# Properties predicted by machine learning for known or invented materials

[ML-r2SCAN+U shifted to the HSE06 gap] In3V2Cl9 (R-3c): index of refraction n for 589 nm light = 2.13
[ML-r2SCAN+U shifted to the HSE06 gap] YTiO₃Cl (C2/m, no. 12): index of refraction n for 589 nm light = 2.03
[ML-r2SCAN+U shifted to the HSE06 gap] Rb₂VO(P₂O₇) (P-1, no. 2): index of refraction n for 589 nm light = 1.62
[ML-r2SCAN shifted to the HSE06 gap] Sr₂SnO₄ (Ama2, no. 40): index of refraction n for 589 nm light = 1.88
[ML-r2SCAN shifted to the HSE06 gap] ordered Na₁.₅Li₀.₅PuO₃ (C2/m, no. 12): index of refraction n for 589 nm light = 2.01
[ML-r2SCAN+rVV10 shifted to the HSE06 gap] C₁₇H₁₈Br₂S₂O (P-1, no. 2): index of refraction n for 589 nm light = 1.92
[ML-r2SCAN shifted to the HSE06 gap] BaV₂O₅(ThO₃) (Pnma, no. 62): index of refraction n for 589 nm light = 2.04
[ML-r2SCAN+U shifted to the HSE06 gap] Sr3Tc2Sn2W3F25 (P1): index of refraction n for 589 nm light = 1.75
[ML-r2SCAN+rVV10 shifted to the HSE06 gap] Y₂GeCl₂ (R-3m, no. 166): index of refraction n for 589 nm light = 2.51
[ML-r2SCAN shifted to the HSE06 gap] Na₂KDyF₆ (R-3, no. 148): index of refraction n for 589 nm light = 1.38
[ML-r2SCAN+U shifted to the HSE06 gap] SrV₈(PO₄)₁₂ (P1, no. 1): index of refraction n for 589 nm light = 2.11
[ML-r2SCAN shifted to the HSE06 gap] CuPbF₆ (R-3, no. 148): index of refraction n for 589 nm light = 1.81
[ML-r2SCAN shifted to the HSE06 gap] KLaMgWO₆ (C2/m, no. 12): index of refraction n for 589 nm light = 2.10
[ML-r2SCAN+rVV10 shifted to the HSE06 gap] C6H5N2Br (P-1): index of refraction n for 589 nm light = 1.92
[ML-r2SCAN+rVV10 shifted to the HSE06 gap] ordered GdOI₀.₅Br₀.₅ (P4mm, no. 99): index of refraction n for 589 nm light = 2.15
[an ML model of an independent-particle absorption spectrum (r2SCAN, shifted to HSE06's gap)] MgHf(BO₃)₂ (R-3, no. 148): index of refraction n for 589 nm light = 1.80
[ML-r2SCAN+rVV10 shifted to the HSE06 gap] RbSr₂Cl₅ (I4/mcm, no. 140): index of refraction n for 589 nm light = 1.71
[ML-r2SCAN+U shifted to the HSE06 gap] Cs2NiO3 (Cmcm): index of refraction n for 589 nm light = 2.16
[ML-r2SCAN shifted to the HSE06 gap] InCuSn₄GeS₇ (C2, no. 5): index of refraction n for 589 nm light = 4.00
[ML-r2SCAN+rVV10 shifted to the HSE06 gap] C₂₄H₃₀N₈O₆Se₂ (P-1, no. 2): index of refraction n for 589 nm light = 1.87
[ML-r2SCAN+rVV10 shifted to the HSE06 gap] Cs₂CaGa₇Te₅S₁₄ (C2/c, no. 15): index of refraction n for 589 nm light = 2.64
[ML-r2SCAN+U shifted to the HSE06 gap] Fr₂Zr₂MnCdF₁₄ (P-1, no. 2): index of refraction n for 589 nm light = 1.53
[ML-r2SCAN shifted to the HSE06 gap+SOC] Sr₆Zn₄Bi₁₀Se₁₅O₁₀ (P-1, no. 2): index of refraction n for 589 nm light = 3.80
[ML-r2SCAN+U shifted to the HSE06 gap] La₂CrO₅ (Pnma, no. 62): index of refraction n for 589 nm light = 2.06
[ML-r2SCAN shifted to the HSE06 gap] ZrH₂Se (R3m, no. 160): index of refraction n for 589 nm light = 3.08
[ML-r2SCAN+rVV10 shifted to the HSE06 gap] CoFeSe₂ (Aem2, no. 39): index of refraction n for 589 nm light = 3.92
[ML-r2SCAN shifted to the HSE06 gap] CaLaAsH₂ (Cmcm, no. 63): index of refraction n for 589 nm light = 3.59
[ML-r2SCAN shifted to the HSE06 gap] Sr₂CuSi₂O₇ (C2/c, no. 15): index of refraction n for 589 nm light = 1.67
[ML-r2SCAN+rVV10 shifted to the HSE06 gap] Fr3LiTe2 (P-4m2): index of refraction n for 589 nm light = 2.26
[ML-r2SCAN+rVV10 shifted to the HSE06 gap] H₂₃C₂₄O₆ (P4₂/nmc, no. 137): index of refraction n for 589 nm light = 1.89
[ML-r2SCAN+rVV10 shifted to the HSE06 gap] C₂₄H₂₀Br₂N₄O₁₀ (P-1, no. 2): index of refraction n for 589 nm light = 1.90
[ML-r2SCAN+U shifted to the HSE06 gap] Rb₂UI₂F₄ (I4/mmm, no. 139): index of refraction n for 589 nm light = 1.69